AgCuCdSiS4 [I-4], Li on Cd's site by ML-hybrid DFT (HSE06) (remark: further charges may be stable) => trap level E_t − E_v (1-/0) 0.1 eV
Au15 Bi2 Pd12 Si1 Te5 [No. 121] by ML-r2SCAN, from the Fermi surface => average plasma frequency 3.2 eV